# Surrogate-model predictions (not first-principles results)

When the Os–GaN(10-10) interface is calculated with ML-r²SCAN with HSE06 band edges (remark: this method failed a lab check), the φBn is 1.33 eV.
We ran ML-r²SCAN+rVV10 on amorphous La97Zr3 oxynitride with 19% N (remark: a learned potential made the glass) and found that its density is 6.09 g/cc.
When Li2MgSi in P6_3/mmc is calculated with ML-DFT (r2SCAN), the enthalpy of formation is -0.26 eV per atom.
When Li4GeO4 in P-1 is calculated with ML-DFT (r2SCAN), the hole effective mass mp* is 5.5 mₑ.
We ran an ML model of an optimally tuned hybrid with spin-orbit coupling on In3ScO6 in P4mm and found that its predicted E_gap is 3.48 eV.
When the interface between largely disordered Mg and amorphous SiO2 is calculated with ML-DFT (r2SCAN) (remark: a learned potential made the glass), the work of separation W_sep without relaxation is 1.42 J m⁻².
We ran ML-DFT (r2SCAN) on N and H on each other's sites in C8H12N2O4 in P-1 (charge: 0) and found that its antisite pair formation energy (nearby sites) is 0.59 eV.
We ran an ML model of a dielectric-dependent hybrid + spin-orbit coupling on the KNb0.75Sb0.25O3/La0.5Y0.5Sc0.75In0.25O3 interface (substrate: PbTiO3(001)) (remark: this method failed a lab check) and found that its CBM of La0.5Y0.5Sc0.75In0.25O3 relative to KNb0.75Sb0.25O3 is 3.57 eV.
When monolayer GeS on Fe(110) is calculated with ML-r²SCAN+rVV10, the ideal work of separation (unrelaxed) is 3.27 J m⁻².
When a film of Ag2BaSnSe4(001) (I222) on Ba2ZrS4(001) (I4/mmm), coincidence cell 2 is calculated with ML-r²SCAN+rVV10 with HSE06 band edges, the VBM of Ag2BaSnSe4 relative to Ba2ZrS4 is 1.34 eV.
We ran ML-DFT (r2SCAN) on NdFe9Si4 in I4/mcm and found that its enthalpy of formation is -0.29 eV per atom.
When Co4Cu9Ni8Ge3 in I-4m2 is calculated with ML-r²SCAN, from the Fermi surface, the mean plasma frequency is 4.09 eV.